Predictions of a model fitted to DFT.

formula; space group; theory; ε_2^inter(0.75 eV)
Nb₄Ni₆BPd₄; P4mm; ML-r2SCAN+rVV10; 49
Fe3Sb2As; Immm; ML-r2SCAN+rVV10; 43
La₃CaO; Pm3̄m; ML-r2SCAN+rVV10; 37
Hf₂Zn₃Ga; Fmmm; ML-DFT-r2SCAN; 24
HoYRu₂B₄; Pmn2₁; ML-DFT-r2SCAN; 31
La₂Pd₄Zn₃Ge; P4̄m2; ML-DFT-r2SCAN; 58
SrAgIn5; P4/mmm; ML-DFT-r2SCAN; 57
Sc4Ir2Zn; P-4m2; ML-DFT-r2SCAN; 38
SrNiZnSn2; I-4m2; ML-DFT-r2SCAN; 20
Zr2AuCo; P4/mmm; ML-DFT-r2SCAN; 52
Ca₅Mg₆In₄Rh₅; P6/m; ML-DFT-r2SCAN; 55
palladium sulfide; P6₃/mmc; ML-DFT-r2SCAN; 45